Estimates, from a fitted model

Columns: ML-estimated bulk modulus [GPa]; ML-estimated enthalpy of formation [eV/atom]
TiC0.0495N0.9405 307 -1.7
Ni4Sb4.94Sn7.06 84 -0.22
KFe2Sb2 34.4 -0.21
Tl2GeS2 22.5 -0.35
Zn2Mo3N 226 -0.22
Mg(GaH4)2 11.8 0.00
PbTe2O3 40.3 -1.0
SrFe4O7 136 -2.0
SnS2O6 17.0 -1.4
Nb2Ga5BiO14 139 -2.3
Cr2HfO8 60 -2.2
Eu3RhO6 157 -2.8
TeH2 8.0 0.10
Sr3Rh2 [R-3] 39.5 -0.23
InPd5Pt 182 -0.29
PdCe2Te4 [R-3m] 49.2 -1.3
VCl5 [Pnma] 9.6 -1.1
Fe0.25Ir0.75 290 -0.07
K2NbO4 39.1 -2.5
K2Mg3Te4 22.4 -1.2
Ba6Ca2Ni3Se3O20 99 -2.3
TcF3 18.4 -2.1
Dy0.97Ho0.03CuBi 72 -0.60
GdO3Tc [Pnma] 168 -2.6
Ge7Co3 138 -0.14
TbOBr [P4/nmm] 49.2 -3.3
K1.8Cs0.2CaC2O6 45.4 -2.2
Cu0.2Mn0.8Pt3 235 -0.29
Cs2SeBr6 14.1 -1.1
BiNbS4 40.4 -0.69
Ba3Sr2Si2N6 78 -1.1
Mn5SiC0.5Ge0.5 139 -0.23